Surrogate-model predictions

monoclinic BiSe2(100) on top of cubic BaSnO3(100) by ML-predicted r²SCAN+rVV10 → work of interfacial separation 1.07 J m⁻²
orthorhombic MoGe2(100) on top of cubic YZn(111) by ML-predicted r²SCAN+rVV10 → work of interfacial separation 2.81 J m⁻²
Sr(111) coating on anti-CdI2-type Nb2C(01−12) by ML-predicted r²SCAN+rVV10 (remark: this method has passed no lab check, and failed one on pairs that react) → work of separation (WoS) 1.79 J m⁻²
hexagonal Pt2Si3(0001) on top of B2 SmRh(110) by ML-predicted r²SCAN+rVV10 → work of interfacial separation 3.01 J m⁻²
Cmcm Nb2B3(111) on P4/mmm TaRu(110) by ML-predicted r²SCAN+rVV10 → work of interfacial separation 4.34 J m⁻²
Pt3Sn(111) coating on fluorite-type CoSi2(111) by ML-predicted r²SCAN+rVV10 (remark: this method has passed no lab check, and failed one on pairs that react) → work of separation (WoS) 3.25 J m⁻²
CuZn(110) on B-ended ReB2(0001) (rhenium diboride structure) by ML-predicted r²SCAN+rVV10 (remark: this method has passed no lab check, and failed one on pairs that react) → work of separation (WoS) 2.22 J m⁻²
hexagonal Pt2Si3(0001) on top of bct In(101) by ML-predicted r²SCAN+rVV10 → work of interfacial separation 1.95 J m⁻²